# Estimates from a network trained on simulations for known or invented materials

We ran ML-r²SCAN+rVV10 with HSE06 band edges on the hexagonal GaN(11-20)/MgRh₂O₄(100) interface and found that its band offset VBM(GaN) − VBM(MgRh₂O₄) is -0.22 eV. We ran an ML model of a dielectric-dependent hybrid + SOC on the SrTiO₃/AgNbO₃ heterojunction grown on LSAT(001) (remark: this method failed a lab check) and found that its band offset VBM(SrTiO₃) − VBM(AgNbO₃) is -0.79 eV. We ran ML-r²SCAN+rVV10 on the Fe₅Zr (10-10) surface in P-3m1 and found that its E_surf is 2.63 J/m^2. We ran ML-r²SCAN on Ga₄Cr₂Lu in I4/mmm and found that its shear modulus G is 65 GPa.